# Learned estimates of DFT results for possibly hypothetical materials (not simulated directly)

Im-3m Na(100) on P4/nmm LaOCl(001) | ML-r²SCAN+rVV10 with HSE06 band edges (remark: this method failed a lab check) | Φ$_{Bn}$: 0.4 eV